Machine-learning estimates, not calculations

Task: estimate the surrogate r2SCAN+rVV10 result for the TiH2 (101)/TiSi2 (001) (Cmcm) interface.
Answer: interfacial work of separation 2.39 J/m²

Q: What does surrogate r2SCAN+rVV10 give for the TiAl (110)/MgSiAs2 (110) interface (remark: this method failed a lab check: work of separation)?
A: The interfacial work of separation is 1.8 J/m².